Estimated by a model fitted to DFT

ML-predicted hybrid DFT (HSE06) gives a defect pair of substitutional Be on the Si site and a Cu interstitial defect in 4H-SiC (P6_3mc, #186) (remark: shallow levels aren't counted) an acceptor ionization energy (0/1−) of 0.54 eV. surrogate hybrid DFT (HSE06) predicts that a defect pair of substitutional Mg on the Ga site and a F interstitial defect in GaAs (remark: shallow levels aren't counted) has a (0/2−) level relative to the valence band maximum of 0.57 eV. estimated hybrid DFT (HSE06) predicts that a defect pair of substitutional Ti on the Ga site and a Fe interstitial defect in monoclinic Ga2O3 (remark: shallow levels aren't counted) has a (1+/0) level relative to the valence band maximum of 3.86 eV. surrogate hybrid DFT (HSE06) predicts that B on Hf's site next to P on O's site in HfO2 (Pca21) (remark: shallow levels aren't counted) has a (6+/4+) level relative to the valence band maximum of 1.4 eV. surrogate hybrid DFT (HSE06) gives Ru diffusing interstitially in monoclinic Al2O3 (C2/m, #12) (θ-phase, q = +3) a migration barrier of 1.51 eV. ML-predicted hybrid DFT (HSE06) predicts that a defect pair of substitutional Hf on the Zr site and substitutional Lu on the Zr site in monoclinic ZrO2 (P2_1/c, #14) has an association energy (energy released on pairing) for Hf_Zr (q = 0) + Lu_Zr (q = 0) -> (Hf_Zr–Lu_Zr) (q = 0) of 0 eV. ML-hybrid DFT (HSE06) gives a defect pair of substitutional Ga on the Zr site and substitutional Lu on the Hf site in monoclinic ordered Hf0.5Zr0.5O2 (Pc, #7) (alloy with ordered site occupancy) an association energy (energy released on pairing) for Fermi level at the host's own trapped hole's level of 0.91 eV. ML-predicted DFT (r2SCAN) gives diffusion of O-site N via O vacancies in trigonal SiO2 (P3_221, #154) (α-quartz, q = 0) a migration barrier of 4.48 eV. surrogate hybrid DFT (HSE06) predicts that a defect pair of O on a lattice site and a Na interstitial defect in cubic C (Fd-3m, #227) has an association energy (energy released on pairing) for O_C (q = -1) + Na_i (q = +1) -> (O_C–Na_i) (q = 0) of 3.3 eV. ML-predicted hybrid DFT (HSE06) predicts that a defect pair of substitutional Ag on the Ga site and substitutional Fe on the Ga site in GaN has an association energy (energy released on pairing) for neutral defects of 0.32 eV.